Calculated results with some random noise added

{"formula": "monoclinic HfO₂", "sg": "#14", "case": "pair made of a N interstitial defect and a H interstitial defect (Nᵢ–Hᵢ)", "xc": "approximate DFT-HSE06", "remark": "H_i–N_i can rearrange into a lower defect; N_i can rearrange into a lower defect", "binding energy E_b ((Hᵢ-Nᵢ)[2+] formed from Hᵢ[+] + Nᵢ[+], positive = bound) [eV]": 0.09}